Compound & Space group & System & Functional & Remark & Result \\
\hline
amorphous Al75As25 oxynitride with 29% N & - & - & ML-r²SCAN & a learned potential made the glass & formation energy -2.30 eV/atom \\
Ce2Ti2SiO9 & C2/m & - & ML-r2SCAN+U & without LO-TO splitting & highest zone-center phonon frequency 998 cm⁻¹ \\
bilayer of PdCl2 & - & - & ML-r2SCAN+rVV10 & this method failed a lab check & work of separation 0.258 J/m² \\
CrRu6Ga5 & P6/mmm & - & ML-r²SCAN & - & formation energy -0.21 eV per atom \\
YIn3/CdS(10-10) metal-semiconductor junction & - & - & ML-r²SCAN & - & interface energy -0.64 J/m² \\
glassy B–Mg–O–N (28 at.% B, 16.5 at.% Mg, 49.4 at.% O and 6.1 at.% N) & - & - & ML-r2SCAN+rVV10 & a learned potential made the glass & Young's modulus 78 GPa \\
P-62m SrP(10-10) on P4mm BaTiO3(110) & - & - & ML-r2SCAN+rVV10 with HSE06 band edges & - & valence offset (film less substrate) 2.86 eV \\
Im-3m Li(110)/F-43m InP(100), lattice match 2 & - & - & ML-r2SCAN+rVV10 & this method failed a lab check & work of separation 2.09 J/m² \\
U2TiHg2PdO12 & P21/c & - & ML-r2SCAN+U & - & hole mass 3.5 m_e \\
Fm-3m RbF(100)/F-43m ScAuSn(110) junction & - & - & ML-r2SCAN+rVV10 with HSE06 band edges & - & valence offset (film less substrate) -6.37 eV \\
Ga4SeS5 & Pmmn & - & ML-HSE06 with spin-orbit coupling where it matters, averaged at 300 K, over all directions & - & mean hole mass in HSE06 1.07 mₑ \\
PbHfO3/PbHfO3 on NdScO3(001) & - & - & an ML model of a dielectric-dependent hybrid + SOC & this method failed a lab check & electron barrier from the first layer into the second -0.06 eV \\
SrMg5Te6 & C2/m & gadolinium substituting for strontium (GdSr) & ML-HSE & further charges may be stable; 4f levels left out & transition level above valence band (+1/0) 1.94 eV \\
AsPO4 & Pnma & - & ML-r2SCAN and r2SCAN+rVV10 & - & static dielectric constant 8.4 \\
Y2PdZn2 & C2/m & - & ML-r²SCAN & - & shear modulus 20.5 GPa \\
NaHCl2 & Pnnm & at 300 kelvin & ML-r²SCAN & - & isotopically pure lattice thermal conductivity 1.26 W/(m K) \\